KPa(SSe₄)₂ in C2/m was studied in ML-r2SCAN+U shifted to the HSE06 gap, where its double refraction at long wavelengths equals 0.40.

Within ML-r2SCAN shifted to the HSE06 gap, Cd₂Si₂SbAs₃ in C2 is found to have a double refraction at long wavelengths of 0.069.